Surrogate-model predictions

Formula; Functional; Remark; Work of separation [J/m²]
Ti (0001) deposited on Ta-ended Ta2B (001); surrogate r2SCAN+rVV10; this method has passed no lab check, and failed one on pairs that react; 4.66
ZrRh3 (111)/MgB9N (0001) interface; surrogate r2SCAN+rVV10; this method failed a lab check: work of separation; 5.42
ErMg (111)/Mg (0001) interface; surrogate r2SCAN+rVV10; -; 1.71
LaCu2 (10-11)/NbIr (100) interface; surrogate r2SCAN+rVV10; -; 3.83
YbIn (110)/ScNi2 (111) interface; surrogate r2SCAN+rVV10; -; 2.85
Sr(001) on Ti2N(111) (anti-rutile structure); surrogate r2SCAN+rVV10; this method has passed no lab check, and failed one on pairs that react; 1.29
ZnSnAs2 (100)/BaSnO3 (100) interface; surrogate r2SCAN+rVV10; -; 1.27
P63/mmc Ta2GaC(0001) on P6/mmm YSi2(11-20); surrogate r2SCAN+rVV10; -; 3.42
SrPd5 (10-10)/SrF2 (110) interface; surrogate r2SCAN+rVV10; this method failed a lab check: work of separation; 0.59
F-43m CuI(100) on P-3m1 TiS2(0001); surrogate r2SCAN+rVV10; -; 0.47
Pmmn Cu3Sn(001) on Pm-3m RuAl(111); surrogate r2SCAN+rVV10; -; 3.86
Pb (111) deposited on KTaO3 (110); surrogate r2SCAN+rVV10; this method failed a lab check: a work of adhesion's change between two substrates; 0.44
rhombohedral InSe (0001)/BeS (111)B interface; surrogate r2SCAN+rVV10; -; 0.38
Fm-3m Al(110) on Fm-3m MnSe(100); surrogate r2SCAN+rVV10; this method failed a lab check: work of separation; 0.89
WC (11-20)/Cr3C (001) interface; surrogate r2SCAN+rVV10; -; 6.49
ThSe (100)/ZnTe (100) interface; surrogate r2SCAN+rVV10; this method failed a lab check: work of separation; 1.14